Estimated by a model fitted to DFT

With ML-predicted HSE06, we obtain for a Mg_Zr substitution next to tungsten on the hafnium site in HfZrO4 (Pc) (an ordered alloy) (remark: shallow levels aren't counted) a transition level for -3/-5 relative to the VBM of 5.27 eV. With surrogate HSE06, we obtain for an extra Fe atom between lattice sites in the first coordination shell of a single Li interstitial in hexagonal GaN a neutral complex dissociation energy of 0.25 eV.